Surrogate-model predictions for known or invented materials

When crystalline TiSb/amorphous HfO$_{2}$ is calculated with ML-r2SCAN (remark: a learned potential made the glass), the work of separation W$_{sep}$ without relaxation is 1.6 J m-2.

We ran ML-r²SCAN with HSE06 band edges on LaPb3 on N-terminated diamond(001) (remark: this method failed a lab check) and found that its barrier height Φ$_{Bn}$ is 3.5 eV.

When non-crystalline Ta-Si-O (cation ratio Ta:Si = 98:2) is calculated with ML-r²SCAN with HSE06's shift (remark: a learned potential made the glass; this method failed a lab check), the estimated Tauc optical gap is 4.7 eV.

When tetragonal Zn$_{2}$Al$_{3}$Sc$_{2}$CaGe$_{6}$ (space group P4/nmm, no. 129) is calculated with ML-r2SCAN, the modulus of elasticity in shear is 45 GPa.

We ran ML-r²SCAN+rVV10 on Pm$\bar{3}$m YB$_{6}$(111) covered by P6$_{3}$/mmc YCuO$_{2}$(11$\bar{2}$0) (remark: this method failed a lab check) and found that its ideal work of separation is 1.3 J m-2.

When rhombohedral NiBa$_{2}$TeO$_{6}$ (space group R3, no. 146) is calculated with ML-HSE06, the high-frequency dielectric constant is 3.9.

We ran an ML model of a dielectric-dependent hybrid + SOC on the KTaO$_{3}$/K$_{0.5}$Na$_{0.5}$Ta$_{0.25}$Nb$_{0.75}$O$_{3}$ heterojunction, coherently strained to (001)-oriented AgNbO$_{3}$ (remark: this method failed a lab check) and found that its conduction band offset E$_{c}$(second layer) − E$_{c}$(first layer) is -0.5 eV.

When a (111)-oriented surface of tetragonal Mg$_{30}$BiO$_{32}$ (space group P4/mmm, no. 123) is calculated with ML-r2SCAN, the surface formation energy is 1.5 J m-2.